# ML estimates for known or invented materials (not first-principles results)

[ML-r2SCAN+rVV10] Ca15Sb3As2P5 in Cm: upper limit of the phonon spectrum = 333 1/cm
[ML-DFT (r2SCAN)] TaPd4 in I4/m: upper limit of the phonon spectrum = 208 1/cm
[ML-DFT (r2SCAN)] NbGeSbO6 in No. 149: upper limit of the phonon spectrum = 762 1/cm
[ML-r2SCAN+U] MnCr2Fe2NiAs4O16 in P-1: upper limit of the phonon spectrum = 875 1/cm
[ML-DFT (r2SCAN)] Cu2MnSiTe4 in I-42m: upper limit of the phonon spectrum = 354 1/cm
[ML-DFT (r2SCAN)] LiWO2(BO3) in No. 2: upper limit of the phonon spectrum = 1445 1/cm
[ML-DFT (r2SCAN)] Sm2Sn2O7 in Fd-3m: upper limit of the phonon spectrum = 729 1/cm
[ML-r2SCAN+U] SnFeSbO6 in No. 102: upper limit of the phonon spectrum = 768 1/cm